Calculated results with some random noise added

Mg on the Si site neighboring Sc on the Si site (Mg_Si–Sc_Si) in 4H-SiC was studied in approximate HSE, where its transition level below conduction band (-1/-2) equals 1.72 eV.
Zr on the Y site neighboring an O interstitial (Zr_Y–O_i) in cubic Y2O3 was studied in approximate HSE, where its transition level below conduction band (-1/-2) equals -0.12 eV.